hexagonal MnTi3In4O12 (P6_3/mmc) was studied in ML-r2SCAN+U, where its E_form equals -2.48 eV/atom.